Estimates, from a fitted model

# ML-estimated band gap [eV]; ML-estimated dielectric constant; ML-estimated enthalpy of formation [eV/atom]
LiIn4Ga3S12Pb = 2.53, 15.9, -0.86
Rb3Nb3(FeO6)2 = 2.38, 14.8, -2.47
Nb0.94As0.06AgS3 = 1.01, 32.1, -0.74
Ca0.9Fe0.1I2 = 4.07, 6.5, -1.70
Ti2Nd2Se2O5 = 1.29, 30.6, -3.09
Ag0.78In0.32Ga0.68Se2 = 1.69, 10.4, -0.54
Sr3Zn2(ClO2)2 = 3.67, 13.4, -2.60
C2/c RbS2As = 2.36, 9.7, -0.75
Sc1.6Bi0.4Se3 = 0.92, 28.7, -1.51
Fe1.57Cu0.43O3 = 1.55, 18.7, -1.53
In2Na2Ge3SeS7 = 2.58, 10.8, -0.75
PrV0.08As0.92O4 = 4.10, 13.0, -2.68
Cs2Hf2PtSe6 = 1.15, 15.4, -1.33
CsZr1.11W0.89O6 = 3.59, 22.7, -2.84
BiLi3Se3 = 1.35, 27.0, -0.97
BiZn2RbCl2O3 = 3.96, 9.4, -1.64
F-43m CdAgP = 0.50, 23.6, -0.11
Ge0.1Pb0.93Se0.9S0.07 = 0.29, 233, -0.46
Pm-3m LiEuI2.7O0.3 = 2.33, 9.4, -1.83
Ge2As2RuO9 = 2.22, 8.1, -1.53
Cu1.92Ag0.08GeSe3 = 0.91, 14.8, -0.29
Mg0.89Sn0.11O = 5.76, 13.7, -2.89
Rb6Ge9Zn3Ag2Se25 = 2.06, 9.5, -0.68
ScH3 (scandium trihydride) = 2.38, 18.7, -0.52
Sr3Te2Cu2Sc2O5 = 2.47, 18.4, -2.58
Ba1.9Sr0.1TeO = 2.92, 14.5, -2.47
Cs0.3K2.7BiTe3 = 1.17, 10.0, -0.89
Rb2WI5.9Br0.1 = 0.98, 7.7, -0.86
Ag3Ga3GeSe8 = 1.87, 10.4, -0.49
BeMgSn2Sb4 = 0.53, 15.2, -0.10
Rb2Te0.98Se0.02F6 = 4.77, 7.3, -2.55
FeSn2V2O10 = 1.99, 15.1, -2.08